Surrogate-model predictions

{"compound": "CuAu-I ordered InGaAs2", "space_group": "P-4m2", "system": "Zr–Ni complex (Zr_Ga–Ni_i), an ordered alloy", "method": "ML-predicted HSE06 hybrid DFT", "association energy (neutral pair from neutral constituents, positive = bound) [eV]": 0.15}
{"compound": "zinc-blende GaAs", "space_group": "F-43m", "system": "Mg on Ga's site next to Nb on Ga's site", "method": "ML-predicted HSE06 hybrid DFT", "association energy (Mg_Ga′ + Nb_Ga^{••} → (Mg_Ga–Nb_Ga)^{•}, positive = bound) [eV]": 0.56}